Neural-network predictions for real and hypothetical materials (not calculations).

[ML-r²SCAN+rVV10] 1L GaSe/Ni (111) interface: unrelaxed work of adhesion = 0.93 J/m2
[ML-DFT-r2SCAN] Sr3GaO2 [Cmcm], (001) surface: WF = 2.39 eV
[ML-DFT-r2SCAN] RuCa3O5 [P212121] (remark: without LO-TO splitting): highest Γ-point phonon frequency = 674 cm^-1
[ML-r²SCAN+rVV10 with HSE06 band edges] Fm-3m RbCl(100) on Fm-3m SrSe(100): ΔEv (RbCl relative to SrSe) = -2.99 eV
[ML-DFT-r2SCAN] B in Mo at 800 K: Gibbs free energy of grain boundary segregation = -2.91 eV
[ML-r²SCAN+rVV10 with HSE06 band edges] C2/c Y2GeO5(10-1) on P-3m1 Ag2BaS2(0001): ΔEv (Y2GeO5 relative to Ag2BaS2) = -2.22 eV
[ML-DFT-r2SCAN] Au2Pd5Ni5Co2Fe2 [I4/mmm]: intraband plasma frequency = 5.42 eV
[ML-r²SCAN+rVV10 with HSE06 band edges] Cd (0001)–rock salt-structured BaO (001) interface: n-type Schottky barrier height = 1.43 eV
[ML-r²SCAN+rVV10] PdAgCs2Cl5 [P4/mmm]: electron band mass = 0.60 m₀
[ML-r²SCAN+rVV10] Dy5Y5Bi3As4Se [P3m1] (remark: 4f levels left out): predicted bandgap energy = 0.00 eV
[ML-r²SCAN+rVV10] Be12Te2Se9O [P1] (remark: without LO-TO splitting): highest Γ-point phonon frequency = 690 cm^-1
[ML-DFT-r2SCAN] IrAgNi8ZnAl4Mg [P-42m]: incompressibility = 173 GPa
[ML-r²SCAN with HSE06's shift] amorphous Al35Ba10.4B1.9O26.9N25.8 (remark: a learned potential made the glass; this method failed a lab check): predicted Tauc optical gap = 3.75 eV
[ML-r²SCAN+D3] amorphous magnesium-antimony-sulfur (13 at.% Mg, 46 at.% Sb and 41 at.% S) (remark: a learned potential made the glass): formation energy = -0.39 eV per atom
[ML-DFT-HSE06] Sr7Ba25O32 [P-6m2]: predicted bandgap energy = 3.44 eV
[ML-DFT-r2SCAN] ZnNi8Sc3 [R3m]: predicted bandgap energy = 0.00 eV
[ML-r²SCAN+rVV10] Cu4P3Se4 [P-1], (100) surface, from the bulk band edges: ionization energy = 5.26 eV
[ML-r²SCANh] NiCr8MnCa14O48 [P-1]: predicted bandgap energy = 2.21 eV
[ML-DFT-r2SCAN] amorphous SiO2/HfO2 with a mixed-oxide dipole layer (75% Lu, 25% Nd) (remark: a learned potential made the glass; this method failed a lab check; the HfO2 is largely crystalline): threshold-voltage change (ΔVTH) = -0.326 V
[ML-DFT-HSE06] Bi2ZnNa3Cs [Pnnm]: predicted bandgap energy = 0.76 eV
[ML-DFT-r2SCAN] Sc6Zn2N [Fm-3m]: average linear thermal expansion coefficient at room temperature = 10.6 10⁻⁶/K
[ML-DFT-r2SCAN] Sn4Pd15Rh(101) [P4/mmm]: surface energy = 1.53 J/m2
[ML-DFT-HSE06] EuYPdGa [F-43m]: predicted bandgap energy = 0.00 eV
[ML-DFT-r2SCAN] In3PtK(101) [I4/mmm]: E_ads(H) from r2SCAN = -0.19 eV
[ML-r²SCAN+rVV10] MnPbBr4 [P63mc], at 300 K: κ_lat without phonon-isotope scattering = 0.72 W/mK
[ML-r²SCAN+rVV10] tetragonal InBi (001) with a cubic NiAl (110) overlayer (remark: this method failed a lab check): ideal work of separation = 1.02 J/m2
[ML-r²SCAN+rVV10 with HSE06 band edges] Pd(111) on LiTaO3(10−10) (lithium niobate structure): n-type Schottky barrier height = 2.14 eV
[ML-DFT-HSE06] SrLaTiTaSe4N2 [P21]: static dielectric constant ε0 = 32.4
[ML-r²SCAN with HSE06 band edges] ZrSi2/AlN (10-10) (remark: this method failed a lab check): n-type Schottky barrier height = 2.34 eV
[ML-r²SCAN+rVV10] Zn2GaO2P [P63mc]: predicted bandgap energy = 1.08 eV
[ML-DFT-r2SCAN] Sr3ScB3O9 [R-3]: average linear thermal expansion coefficient at room temperature = 10.6 10⁻⁶/K
[ML-r²SCAN+rVV10] Ni5Pt3 [R-3m]: G = 104 GPa